Estimated by a model fitted to DFT

V(110) on SnO2(110) (rutile structure) was studied in ML-r2SCAN+rVV10 (remark: this method failed a lab check: a work of adhesion's change between two substrates), where its work of separation equals 4.6 J/m².
Zr(0001)/La-ended X1 oxyorthosilicate-type La₂SiO₅(010) was studied in ML-r2SCAN+rVV10 (remark: this method failed a lab check: a work of adhesion's change between two substrates), where its work of separation equals 1.89 J/m².